* Ag2YLaO4 in P-3m1, no. 164: ML-DFT-r2SCAN modulus of hydrostatic compression 102 GPa
* SnBeMn6N2 in P4/mmm, no. 123: ML-DFT-r2SCAN modulus of hydrostatic compression 106 GPa